Estimated by a model fitted to DFT

Formula, Case, Method, "Pair binding energy (neutral pair from neutral constituents, energy released on pairing) [eV]"
3C-silicon carbide, Ge–Zn defect pair (Ge_Si–Zn_C), estimated HSE06, 0.16